Li4MoO5 (Cc) by ML-r2SCAN+U shifted to the HSE06 gap -> refractive index at 589 nm 2.02
PbZnCoF6 (P-31c) by ML-r2SCAN+U -> predicted least direct gap 4.03 eV
Sc2Rh3Ga2 (C2/m) by ML-DFT-r2SCAN -> plasmonic quality −ε1/ε2 at 633 nm 0.05
Sc6C2AsS3 (C2/m) by ML-DFT-r2SCAN -> unscreened plasma energy of free electrons 3.25 eV
ThZr3V2N5 (P2/m) by ML-DFT-r2SCAN -> volume 12.7 Å³ per atom
BaNi2GePd2 (P-6m2) by ML-r2SCAN+rVV10 -> rms Fermi velocity 3.82 ×10⁵ m/s
BaZn2V2O8 (P-3) by ML-r2SCAN shifted to the HSE06 gap -> refractive index at 589 nm (along c) 1.90
CsCd(NO3)Br2 (P63/mmc) by ML-r2SCAN+rVV10 shifted to the HSE06 gap -> birefringence at long wavelengths 0.078
PdGeSi4 (Cmc21) by ML-r2SCAN+rVV10 -> density 4.44 g/cm³
AcSn3 (R-3m) by ML-DFT-r2SCAN -> plasmonic quality −ε1/ε2 at 633 nm 0.55
K2BiHCl6 (P1) by ML-r2SCAN+rVV10 shifted to the HSE06 gap -> direct absorption at 589 nm 0.0 per μm
Ti4C2InTe (P-6) by ML-DFT-r2SCAN -> interband ε2 (3 eV) 13.0